Ba2AsF7 (C2/c, no. 15) by ML-r2SCAN -> ε(0) 10
Al4La2TeO12 (Imm2, no. 44) by ML-r2SCAN -> ε(0) 13
Ga2Ge2Sb2SeS (P3m1, no. 156) by ML-r2SCAN -> ε(0) 13
Ag2MnCr2S6 (C2/m) by ML-r2SCAN+rVV10 -> ε(0) 12
Pb3Ta4EuF28 (P-31c, no. 163) by ML-r2SCAN and HSE06 -> ε(0) 12
celsian-type Al2BaGe2O8 by ML-r2SCAN -> ε(0) 8
Li6NaCsO4 (P2_1, no. 4) by ML-r2SCANh -> ε(0) 10
ordered Sr1.25Ba0.75Si (Pm, no. 6) by ML-r2SCAN -> ε(0) 30
Nb2Co2BaO8 (I4_1/acd, no. 142) by ML-r2SCAN+U -> ε(0) 14
CaScO4 (P2/c, no. 13) by ML-r2SCAN -> ε(0) 13
Ba2ZnTeO6 (R-3m) by ML-r2SCAN and HSE06 -> ε(0) 18
Gd3AlO6 (Cmc21) by ML-r2SCAN and HSE06 -> ε(0) 14
Zr4Bi2PbO12 (Amm2, no. 38) by ML-HSE06 -> ε(0) 60
Y2RuO6 (P-1) by ML-HSE06 -> ε(0) 19
Ga3YCaO7 (Cmm2, no. 35) by ML-r2SCAN -> ε(0) 14
InLuTe3 (Cmc2_1, no. 36) by ML-r2SCAN+rVV10 -> ε(0) 13
NaBiS2 (C2/c) by ML-r2SCAN -> ε(0) 50
inverse spinel Al2NiO4 (P4_122, no. 91) by ML-r2SCAN+U+rVV10 and HSE06 -> ε(0) 8
WBeZn2N4 (I-4, no. 82) by ML-r2SCAN -> ε(0) 12
U2K4TeSO14 (Ama2, no. 40) by ML-r2SCAN -> ε(0) 11
BaSr2As2O8 (R-3m, no. 166) by ML-r2SCAN -> ε(0) 19
U2Sr2Rb3FrS8 (Cc, no. 9) by ML-r2SCAN and r2SCAN+rVV10 -> ε(0) 12
MgK2Ge2O6 (C222_1, no. 20) by ML-r2SCAN -> ε(0) 8
AlCd2CuS4 (I-42m, no. 121) by ML-r2SCAN -> ε(0) 9
RuAsS (P21/c) by ML-r2SCAN -> ε(0) 24
AgSrKSe2 (P1, no. 1) by ML-r2SCAN -> ε(0) 11
Nb2SiO7 (P-6m2, no. 187) by ML-r2SCAN -> ε(0) 24
MgGeN2 (C222, no. 21) by ML-r2SCAN -> ε(0) 9
SnMn5O12 (Pa-3, no. 205) by ML-r2SCAN+U and HSE06 -> ε(0) 19
VCu3TeS3 (R3m, no. 160) by ML-r2SCAN and r2SCAN+rVV10 -> ε(0) 8
MgH2 (Pnma) by ML-r2SCAN -> ε(0) 11
In2Zn3S6 (R3, no. 146) by ML-r2SCAN and r2SCAN+rVV10 -> ε(0) 9